formula	space group	method	bulk modulus [GPa]
CeAl$_{4}$Rh$_{2}$	P4$_{2}$/mnm, no. 136	ML-r2SCAN	122
NaScF$_{4}$	P3$_{1}$, no. 144	ML-r2SCAN	69